Be₈Zr₁₆MgGe₇Te₈ (space group P6̄m2), neutral V_Zr, μ_Zr at the Zr-rich limit
functional: ML-r²SCAN+rVV10
defect formation energy: 2.29 eV

IrZnSi (space group Pnma), neutral V_Zn, μ_Zn at the Zn-rich limit
functional: ML-r²SCAN
defect formation energy: 0.89 eV

RbAlSi (space group P63/mmc), neutral Si vacancy, Si-rich
functional: ML-r²SCAN
defect formation energy: 2.01 eV

YScGe2 (space group R3m), neutral Sc vacancy, Sc-rich
functional: ML-r²SCAN+rVV10
defect formation energy: 2.91 eV

Hf₄ZnSr₃O₁₂ (space group Pm), neutral V_O, μ_O at the O-rich limit
functional: ML-r²SCAN
defect formation energy: 6.16 eV

ordered Ca₂AlSn₂.₅Ge₂.₅ (space group P4mm), neutral V_Ca, μ_Ca at the Ca-rich limit
functional: ML-r²SCAN
defect formation energy: 2.74 eV

Si₂MnAlO₅ (space group Ima2), neutral V_O, μ_O at the O-rich limit
functional: ML-r²SCAN+U
defect formation energy: 5.64 eV

Y₆Ta₃Ti₉Te₅Ru (space group C2/m), neutral V_Te, μ_Te at the Te-rich limit
functional: ML-r²SCAN
defect formation energy: 4.26 eV

InAl7N8 (space group Cm), neutral N vacancy, N-rich
functional: ML-r²SCAN
defect formation energy: 4.44 eV

Pt₄RhY (space group Cmmm), neutral V_Y, μ_Y at the Y-rich limit
functional: ML-r²SCAN
defect formation energy: 5.78 eV

ZrBi₃Rb₃S₈ (space group R3̄m), neutral V_S, μ_S at the S-rich limit
functional: ML-r²SCAN+rVV10
defect formation energy: 2.64 eV

BaSr3Si7Ru3Rh (space group Cmcm), neutral Ru vacancy, Ru-rich
functional: ML-r²SCAN
defect formation energy: 2.36 eV